Estimates, from a fitted model

# ML-estimated average atomic volume [Å³]; ML-estimated characteristic Debye temperature [K]; ML-estimated shear modulus μ [gigapascals]; ML-estimated thermal conductivity [W/(cm K)]; ML-estimated highest optical phonon frequency [cm-1]
V₀.₃₃Ti₀.₆₇O₂: 10.46, 642, 90, 0.0425, 832
Lu₅Nb₂ (C2/c, no. 15): 25.9, 192, 29.9, 0.093, 168
Sc₃ZnN (Pm3̄m, no. 221): 16.64, 551, 89, 0.0474, 467
Mo18O49: 14.13, 385, 36.1, 0.063, 993
AgH3ClAs: 15.10, 188, 8.3, 0.0074, 1888
GeH₁₂C₁₇S₂N₁₁: 12.17, 239, 5.1, 0.0239, 3419
I₆H₃NClF₅: 22.9, 126, 4.83, 0.0070, 1724
H₁₂CN₄O: 8.53, 311, 5.4, 0.0181, 3547
PBr: 28.7, 144, 6.2, 0.0215, 436
H₂HgO₈Se₂: 13.12, 211, 12.1, 0.0117, 1788
CsTa₄Br₁₁: 28.2, 132, 10.5, 0.0118, 269
Sn₂LuCu: 21.4, 234, 33.9, 0.259, 190
KIr2P2: 19.87, 245, 39.7, 0.159, 459
MoV₃: 14.14, 357, 44.8, 0.391, 290
CaBe₂Sb₂: 21.7, 320, 32.1, 0.073, 452
YCr₂H₅O₈: 9.53, 493, 38.8, 0.0233, 2562
BeFe: 9.36, 698, 107, 0.67, 551
Sr₂₁Mg₄₀ (P31m, no. 157): 32.0, 277, 16.3, 0.252, 234
SrHg₃ (P6₃/mmc, no. 194): 25.8, 142, 16.5, 0.176, 129
ZnSb2F12: 13.62, 267, 18.3, 0.0193, 720
HfH₇C₃NO₅F: 9.77, 311, 12.4, 0.0145, 3372
BRb5K5BrNO2: 33.3, 159, 6.9, 0.0064, 521
NdBr₇O₁₆: 16.97, 213, 13.1, 0.0161, 867
RbH₅As₂O₈: 12.50, 284, 13.2, 0.0139, 2441
GdAs₂: 22.4, 277, 43.2, 0.0229, 240
Li2CdSiIr4: 13.52, 316, 89, 0.55, 501
P2Al3Au4: 17.52, 203, 29.1, 0.179, 381
Ge5S12F3: 23.2, 218, 10.6, 0.0184, 579
Sr8Cu3In4As5: 27.2, 236, 27.2, 0.0199, 204
YbNiP: 15.80, 301, 56, 0.124, 312
SrEr2Ti2O8: 12.21, 493, 89, 0.0161, 784
Cs₄ZrS₄O₁₆: 17.89, 248, 14.6, 0.0117, 1202